Estimates, from a fitted model

For each compound: ML-estimated thermal conductivity [W/(m K)]; ML-estimated Young's modulus [GPa]; ML-estimated bulk modulus [GPa]
Er5In4Ir2: 13 110 91
SmNbS4: 1.4 79 80
La2Ag3S9Sb3: 0.50 50 43.2
Ta5CuF8: 1.9 110 105
Mg0.8Hg0.2PSe3: 1.8 40 30.5
V4SnSb2 (I4/mcm, No. 140): 2.7 130 87
Cu3NbS3.91Se0.09: 3.8 62 43.2
HfInCo: 6.1 160 136
NaTl2I3 (R-3): 0.29 18 15.5
Ta2NiS6: 8 73 53
Cs2InH5: 1.1 20 11.6
CuCr0.9Sn1.1S4: 1.3 90 77
BiSmS3: 0.69 73 62
HgSe3: 0.69 33 23.4
K2Ba3Li6Se7: 1.5 50 32.1
Hf0.96Ti0.04CoSb: 10 200 143
CaF3K (Pm-3m): 4.4 70 50
Ba3YbB3S9: 1.2 48 39.3
ScAgTe2: 1.0 54 46.8
ordered Si0.125Ge0.875 (Fd-3m, No. 227): 17 120 77
CrCl0.9OF0.1: 8 67 32.3
CaNa2O2: 9 110 72
LaCoSeO: 2.5 100 75
RbLaSc4Ti2O12: 2.1 200 146
LiY0.61Lu0.39F4 (I4_1/a, No. 88): 4.4 90 84
Cr3Cl13Pd: 1.4 23 14.6
K3Sb0.1Bi1.9I6Cl3: 0.26 17 14.2
Ga2NiTe4 (Fd-3m, No. 227): 1.8 46 36.0
Br5K2NOs: 0.60 18 14.3
MnSbS3: 1.5 50 35.9
MgGeSb2: 6.5 52 49.0
EuCaSi: 2.0 63 39.3